Values estimated by a neural network for materials that may not exist:

| Crystal | Space group | System | Theory | Remark | Result |
|---|---|---|---|---|---|
| P63/mmc Be(0001) on F-43m CdTe(100) | - | - | ML-r2SCAN+rVV10 | this method failed a lab check | work of interfacial separation 0.78 J/m^2 |
| stack with a mixed oxide of actinium (50%) and ytterbium (50%) between amorphous SiO$_{2}$ and amorphous HfO$_{2}$ at a coverage of 10.9×10¹⁴ cations/cm² | - | - | ML-r2SCAN | a learned potential made the glass; this method failed a lab check; the HfO2 is largely crystalline | V$_{t}$ shift -0.468 V |
| Cr6C2O | P-31m | - | ML-r2SCAN | - | predicted energy gap 0.00 eV |
| NpO$_{6}$Sc$_{2}$ | P321 | O vacancy (Va$_{\mathrm{O}}$) diffusion, ion charge: 2, path: the easiest | ML-HSE06 on a learned potential's paths | - | activation energy for migration 0.60 eV |
| Sc$_{3}$FeC$_{4}$–AlN(000$\bar{1}$) interface | - | - | ML-r2SCAN with HSE06 band edges | this method failed a lab check | Schottky barrier to the conduction band 1.81 eV |
| BiGaS$_{3}$ | P2$_{1}$/m | - | ML-r2SCAN+rVV10 | - | effective hole mass 0.98 m_e |
| Ag$_{13}$Ga$_{2}$ | P$\bar{1}$ | (010) face | an ML model of the study of adsorption in HSE06+D4 (starting from r2SCAN+rVV10's structures) | - | E$_{ads}$(O) from HSE06+D4 1.21 eV |
| Ca$_{2}$CuSi$_{3}$ | Fmmm | (012) face | ML-r2SCAN | - | workfunction 3.71 eV |
| O$_{5}$SnZr$_{2}$ | Cmcm | (041) face | ML-r2SCAN | - | valence band maximum below the vacuum level 5.47 eV |
| AgC$_{2}$InO$_{6}$ | P6$_{3}$/m | - | ML-r2SCAN+rVV10 | - | modulus of elasticity in shear 22.1 GPa |
| PdIrS4 | P2/m | - | ML-r2SCAN+rVV10 | - | predicted energy gap 0.00 eV |
| Al$_{2}$Ga$_{2}$RhSi$_{6}$Sn$_{2}$ | R3m | - | ML-r2SCAN | - | formation energy from the elements -0.10 eV/atom |